ML estimates for known or invented materials (not calculations)

Mo14As7PRu2 (P4mm) | ML-DFT-r2SCAN (remark: without LO-TO splitting) | highest zone-center phonon frequency 347 cm⁻¹